Formula  Symmetry  System  Method  Remark  Result
LiSbS2  Pnma  substitutional C impurity at the Sb site  ML-r²SCAN+rVV10 with HSE06 band edges  further charges may be stable  (0/-1) CTL above the VBM 0.7 eV
Nd2Mo4O15  P21/c  -  ML-HSE  4f levels left out  predicted band gap 4.8 eV
Nb5Se4(110)/InSe(0001) (P-6m2) contact  -  -  ML-r²SCAN+rVV10 with HSE06 band edges  this method failed a lab check  Ec − EF at the interface -0.3 eV
Ca0.5Pb0.5Zr0.5Hf0.5O3/SrHfO3 grown on SrTiO3(001)  -  -  an ML model of a dielectric-dependent hybrid + spin-orbit coupling  this method failed a lab check  hole barrier from Ca0.5Pb0.5Zr0.5Hf0.5O3 into SrHfO3 1.6 eV
Sn3N4  Fd-3m  -  ML-DD-r²SCANH  -  predicted band gap 1.8 eV
TaCu  Cmcm  -  ML-r²SCAN+rVV10  -  predicted band gap 0.0 eV
Ti4Ge3Si(102) surface  P21/m  -  ML-r²SCAN  -  surface energy 1.4 J/m2
AuSb2 deposited on BP(001)  -  -  ML-r²SCAN  -  interface energy per unit area 1.0 J/m2
NbPt6Ag(010) surface  Cmcm  -  ML-RPBE  -  RPBE-calculated hydrogen adsorption energy ΔE_H* -0.3 eV
a-Hf0.8Y0.2O1.9/GaN interface  -  -  ML-r²SCAN with hybrid band edges  a learned potential made the glass; this method failed a lab check  CBO (Hf0.8Y0.2O1.9 relative to GaN) 1.8 eV
PbS(100) on top of tetragonal BaTiO3(100)  -  -  ML-r²SCAN+rVV10 with HSE06 band edges  -  hole barrier from PbS into BaTiO3 2.6 eV
MnCl4  P-1  -  ML-r²SCAN+rVV10  -  effective mass of holes 4 mₑ
NbV on amorphous Al2O3  -  -  ML-r²SCAN  a learned potential made the glass  unrelaxed work of separation 3.0 J/m2
Cu(111)/lithium niobate-structured LiTaO3(10−10)  -  -  ML-r²SCAN+rVV10 with HSE06 band edges  -  Ec − EF at the interface 1.5 eV
Fm-3m CoSi2(111) on P43212 ZnP2(001)  -  -  ML-r²SCAN+rVV10  this method failed a lab check  W_sep 1.2 J/m2
Sr5Ti3F22  P1  (110) surface, from the bulk band edges  ML-HSE  -  VBM depth below vacuum 10.0 eV
C10H4Br2N4S4  P21/c  -  ML-r²SCAN+rVV10  -  effective mass of holes 4 mₑ
CsLiMnAs2(105) surface  I-4m2  -  ML-r²SCAN+rVV10  -  surface energy 0.5 J/m2
YFe6Ge6(10-11) surface  P6/mmm  -  ML-r²SCAN  -  work function φ 4.5 eV
amorphous Al36Si33Rh31 oxide  -  -  ML-r²SCAN  a learned potential made the glass  energy of formation per atom -2.7 eV/atom
LiTmHfSe4  P4122  (001) surface  ML-r²SCAN+rVV10  4f levels left out  VBM depth below vacuum 5.8 eV
Pt3Mo on a-HfO2, interfacial oxygen 7 nm⁻²  -  -  ML-r²SCAN  a learned potential made the glass  unrelaxed work of separation 2.8 J/m2
FrSiON  Cmce  substitutional Mg impurity at the Si site, optimal growth conditions for forming the defect  ML-r²SCAN with HSE06 band edges  further charges may be stable  defect formation enthalpy with the Fermi energy at midgap 3.1 eV
Mg4Zn3Sb2O12  C2/c  -  ML-r²SCAN  -  formation energy -2.2 eV/atom